Surrogate-model predictions

Task: estimate the ML-estimated HSE06 result for N on Si's site next to Sr on Si's site in diamond cubic Si in Fd-3m.
Answer: binding energy for neutral pair from neutral constituents (positive means attraction) 2.51 eV

Task: estimate the ML-estimated r2SCAN result for Ta migration by the interstitial mechanism in Al2O3 in C2/m (θ-phase, charge +4).
Answer: migration barrier 1.84 eV

Q: What does ML-predicted HSE06 give for a nearest-neighbor S$_\text{O}$–Nb$_\text{Sn}$ pair in rutile tin dioxide in P4$_2$/mnm (remark: shallow levels aren't counted)?
A: The (1+/3+) thermodynamic transition level above the valence band edge is 1.06 eV.

Q: What does estimated HSE06 give for a nearest-neighbor O$_\text{i}$–Sb$_\text{Y}$ pair in cubic yttrium oxide?
A: The binding energy for Sb$_\text{Y}^{2-}$ + O$_\text{i}^{2-}$ → (Sb$_\text{Y}$–O$_\text{i}$)$^{4-}$ (positive means attraction) is -1.2 eV.

Q: What does surrogate r2SCAN give for Pt$_\text{i}$ migration in ZnSe (zinc selenide) (doubly positive)?
A: The migration barrier is 0.77 eV.

Task: estimate the surrogate HSE06 result for Si on P's site next to Te on P's site in zinc-blende InP in F-43m.
Answer: binding energy for Si$_\text{P}^{1-}$ + Te$_\text{P}^{1+}$ → (Si$_\text{P}$–Te$_\text{P}$)$^{0}$ (positive means attraction) 0.26 eV

Task: estimate the surrogate HSE06 result for a nearest-neighbor Se$_\text{S}$–Al$_\text{Mo}$ pair in 2H-molybdenum disulfide (remark: shallow levels aren't counted).
Answer: (3-/2-) thermodynamic transition level above the valence band edge 1.05 eV

Q: What does surrogate HSE06 give for a nearest-neighbor Sn$_\text{Al}$–Sc$_\text{Al}$ pair in AlN (aluminum nitride)?
A: The binding energy for neutral pair from neutral constituents (positive means attraction) is 0.22 eV.

Task: estimate the ML-estimated HSE06 result for a nearest-neighbor Fe$_\text{i}$–Ba$_\text{Hf}$ pair in orthorhombic HfO$_2$ (hafnium oxide) in Pca2$_1$ (remark: shallow levels aren't counted).
Answer: (2-/1-) thermodynamic transition level above the valence band edge 3.99 eV

Q: What does ML-HSE06 give for a nearest-neighbor Mg$_\text{In}$–Ag$_\text{In}$ pair in bixbyite indium oxide (remark: shallow levels aren't counted)?
A: The (1-/0) thermodynamic transition level below the conduction band edge is 1.43 eV.

Task: estimate the ML-HSE06 result for Br on As's site next to Ga on In's site in CuAu-I ordered InGaAs2 (an ordered alloy).
Answer: binding energy for Br$_\text{As}^{2+}$ + Ga$_\text{In}^{0}$ → (Br$_\text{As}$–Ga$_\text{In}$)$^{2+}$ (positive means attraction) 0.01 eV

Task: estimate the ML-r2SCAN result for Mo$_\text{i}$ migration in tetragonal strontium titanate (triply positive).
Answer: migration barrier 2.19 eV

Q: What does surrogate HSE06 give for a nearest-neighbor Cl$_\text{i}$–Ge$_\text{Zn}$ pair in ZnO (zinc oxide) (remark: shallow levels aren't counted)?
A: The (1+/3+) thermodynamic transition level above the valence band edge is 1.64 eV.

Task: estimate the estimated HSE06 result for Si on Zr's site next to interstitial vanadium (V, which isn't a vacancy) in monoclinic ZrO2 in P21/c (remark: shallow levels aren't counted).
Answer: (2+/3+) thermodynamic transition level above the valence band edge 2.52 eV

Task: estimate the ML-r2SCAN result for Nb migration by the interstitial mechanism in InGaZnO4 in P2/m (ordered crystalline, charge +5).
Answer: migration barrier 1.71 eV

Q: What does ML-estimated HSE06 give for Zr$_\text{i}$ migration in tetragonal tin monoxide (net charge +4)?
A: The migration barrier is 1.38 eV.

Q: What does ML-estimated HSE06 give for a nearest-neighbor Va$_\text{C}$–Ge$_\text{Si}$ pair in beta-silicon carbide?
A: The binding energy for Ge$_\text{Si}^{0}$ + Va$_\text{C}^{2+}$ → (Ge$_\text{Si}$–Va$_\text{C}$)$^{2+}$ (positive means attraction) is 0.43 eV.

Task: estimate the estimated HSE06 result for a nearest-neighbor Ta$_\text{Ga}$–Hf$_\text{Ga}$ pair in β-gallium oxide (remark: shallow levels aren't counted).
Answer: (1+/2+) thermodynamic transition level below the conduction band edge 0.77 eV

Task: estimate the ML-predicted HSE06 result for Va$_\text{La}$-mediated Nb$_\text{La}$ diffusion in hexagonal lanthanum oxide (doubly negative).
Answer: migration barrier 2.05 eV

Q: What does ML-HSE06 give for a nearest-neighbor Sc$_\text{La}$–In$_\text{La}$ pair in rhombohedral lanthanum aluminate in R$\bar{3}$c?
A: The binding energy for E$_F$ at the VBM (positive means attraction) is 0.11 eV.

Task: estimate the estimated HSE06 result for a nearest-neighbor Ta$_\text{W}$–B$_\text{W}$ pair in 2H-tungsten diselenide.
Answer: binding energy for E$_F$ at the VBM (positive means attraction) 0.46 eV

Q: What does ML-HSE06 give for a nearest-neighbor Va$_\text{O}$–Sb$_\text{Si}$ pair in low quartz (silica) (remark: shallow levels aren't counted)?
A: The (0/1+) thermodynamic transition level above the valence band edge is 4.77 eV.

Q: What does ML-HSE06 give for N on Si's site next to interstitial Ni in Si2N2O in Cmc21 (remark: shallow levels aren't counted)?
A: The (1+/2+) thermodynamic transition level above the valence band edge is 0.48 eV.

Q: What does ML-predicted HSE06 give for a nearest-neighbor Li$_\text{i}$–K$_\text{i}$ pair in Ge (germanium)?
A: The binding energy for K$_\text{i}^{1+}$ + Li$_\text{i}^{1+}$ → (K$_\text{i}$–Li$_\text{i}$)$^{2+}$ (positive means attraction) is -0.16 eV.

Task: estimate the ML-HSE06 result for a nearest-neighbor F$_\text{N}$–Ba$_\text{B}$ pair in cubic BN (boron nitride) in F$\bar{4}$3m.
Answer: binding energy for Ba$_\text{B}^{1-}$ + F$_\text{N}^{0}$ → (Ba$_\text{B}$–F$_\text{N}$)$^{1-}$ (positive means attraction) 2.92 eV

Q: What does estimated r2SCAN give for Co$_\text{i}$ migration in ZnTe (zinc telluride) (singly positive)?
A: The migration barrier is 0.54 eV.

Q: What does ML-predicted HSE06 give for a nearest-neighbor Va$_\text{N}$–Sr$_\text{Si}$ pair in β-silicon nitride (remark: shallow levels aren't counted)?
A: The (2-/1-) thermodynamic transition level below the conduction band edge is 1.47 eV.

Task: estimate the ML-estimated HSE06 result for Si on Ce's site next to Zn on Ce's site in ceria (CeO2) in Fm-3m.
Answer: binding energy for Si$_\text{Ce}^{0}$ + Zn$_\text{Ce}^{0}$ → (Si$_\text{Ce}$–Zn$_\text{Ce}$)$^{0}$ (positive means attraction) 0.82 eV

Q: What does ML-predicted HSE06 give for C on Ti's site next to Mg on Ti's site in rutile TiO2 in P42/mnm?
A: The binding energy for C$_\text{Ti}^{0}$ + Mg$_\text{Ti}^{0}$ → (C$_\text{Ti}$–Mg$_\text{Ti}$)$^{0}$ (positive means attraction) is 0.91 eV.

Q: What does ML-predicted HSE06 give for a nearest-neighbor Be$_\text{i}$–B$_\text{Si}$ pair in zinc-blende Si$_{0.5}$Ge$_{0.5}$ (an ordered alloy)?
A: The binding energy for neutral pair from neutral constituents (positive means attraction) is 0.91 eV.

Task: estimate the surrogate r2SCAN result for Va$_\text{Zn}$-mediated Sn$_\text{Zn}$ diffusion in zinc-blende ZnS (net charge 0).
Answer: migration barrier 1.64 eV

Task: estimate the estimated r2SCAN result for Va$_\text{N}$-mediated H$_\text{N}$ diffusion in WC-type tantalum nitride.
Answer: migration barrier 3.01 eV